Machine-learning estimates, not calculations

Compound	System	Functional	Remark	Result
La2O3	Au_int^+3, hexagonal	ML-r2SCAN	-	migration barrier 1.45 eV
monoclinic HfO2	nearest-neighbour pair of Li occupying one Hf site and a single Si atom replacing Hf	ML-predicted HSE06	shallow levels aren't counted	E(-3/-4) − E_VBM 5.41 eV